{"compound": "KEuNi2F8", "space_group": "I422", "method": "ML-r2SCAN meta-GGA", "electron effective mass m* [m₀]": 30}
{"compound": "Pd3In2S2", "space_group": "R-3m", "system": "interchange of one In atom and one Pd atom, charge: 0", "method": "ML-r2SCAN meta-GGA", "close anti-site pair energy [eV]": 2.2}
{"compound": "Ru2SeS3", "space_group": "P21", "method": "ML-HSE06 hybrid DFT", "estimated E_gap [eV]": 1.5}
{"compound": "In0.125Al0.875N/In0.125Ga0.875N heterostructure, (10−10) orientation, at the in-plane lattice constant of In0.375Al0.625N", "method": "ML-HSE06 + SOC", "remark": "this method failed a lab check", "Ec(second layer) - Ec(first layer) [eV]": -0.8}
{"compound": "CsTi4AgP6O24", "space_group": "R-3c", "method": "ML-r2SCAN meta-GGA", "electron effective mass m* [m₀]": 20}
{"compound": "SrMg4Ga2 (010)", "space_group": "Cmmm", "method": "ML-r2SCAN meta-GGA", "surface energy [J m⁻²]": 0.8}
{"compound": "Fm-3m NbN(100)/P4/nmm NdOBr(001)", "method": "ML-r2SCAN+rVV10", "remark": "this method failed a lab check", "W_sep [J m⁻²]": 0.4}
{"compound": "Sr3InTa4O14", "space_group": "C2", "system": "neutral O vacancy, O-rich", "method": "ML-r2SCAN meta-GGA", "energy of formation [eV]": 4.7}